Machine-learning estimates, not calculations

Task: estimate the ML-HSE06 result for interstitial Fe next to interstitial Mn in monoclinic HfO2 (remark: shallow levels aren't counted).
Answer: (+7/+6) level measured from the valence band maximum 1.01 eV